These calculated values have been blurred a little, so none is exact

At the approximate r²SCAN level, V$_\text{O}$-mediated N$_\text{O}$ diffusion in tetragonal titanium(IV) oxide (TiO$_2$) [I4$_1$/amd, no. 141] (anatase, q=+1) (remark: The lowest form's or the saddle's largest moves, in the smaller cell and then in HSE06, add up to over 0.8 Å, so HSE06's value is less sure) shows a migration barrier (along [0 1 0]) of 1.93 eV.
At the approximate r²SCAN level, Cl$_\text{i}$ migration in hexagonal boron nitride (BN) [P6$_3$/mmc, no. 194] (hexagonal, q=-1) shows a migration barrier (within the (0 0 1) plane) of 0.02 eV.
At the approximate r²SCAN level, V$_\text{N}$-mediated C$_\text{N}$ diffusion in orthorhombic disilicon dinitride oxide (Si$_2$N$_2$O) [Cmc2$_1$, no. 36] (orthorhombic, q=0) shows a migration barrier (along [0 0 1]) of 5.41 eV.